Rough figures, taken from calculations and perturbed at random

| Crystal | Space group | System | Functional | Remark | Transition level ε(−/+) measured from the VBM [eV] |
|---|---|---|---|---|---|
| monoclinic HfO2 | P21/c | Ca on Hf's site next to Nb on Hf's site | approximate hybrid DFT (HSE06) | the host may rearrange around Ca_Hf–Nb_Hf(+1) | 0.75 |